Estimated by a model fitted to DFT

ML-predicted r2SCAN+rVV10 predicts that cubic CoGa(111) covered by tetragonal Ti5Se4(110) has a work per unit area to separate the interface into two free surfaces of 2.1 J m⁻². ML-predicted r2SCAN+rVV10 gives orthorhombic Bi2SiO5(100) covered by CsCl-type TlCl(100) a work per unit area to separate the interface into two free surfaces of 0.3 J m⁻². ML-predicted r2SCAN+rVV10 gives Im-3m V(100) on Pm-3m YbIn(110) a work per unit area to separate the interface into two free surfaces of 2.5 J m⁻². ML-predicted r2SCAN+rVV10 predicts that trigonal Ti6O(0001) covered by bcc Cs(100) has a work per unit area to separate the interface into two free surfaces of 1 J m⁻². ML-predicted r2SCAN+rVV10 gives I4/mmm In(101) on P63/mmc Hf(10-10) a work per unit area to separate the interface into two free surfaces of 2.6 J m⁻². ML-predicted r2SCAN+rVV10 predicts that rhombohedral RbHoSe2(10-11) covered by hexagonal ZnO(10-10) has a work per unit area to separate the interface into two free surfaces of 0.7 J m⁻². ML-predicted r2SCAN+rVV10 gives cubic FeRh(110) covered by cubic ScSb(100) a work per unit area to separate the interface into two free surfaces of 2.3 J m⁻². ML-predicted r2SCAN+rVV10 predicts that hexagonal Na3Sb(0001) covered by trigonal SrMg2Bi2(0001) has a work per unit area to separate the interface into two free surfaces of 0.7 J m⁻².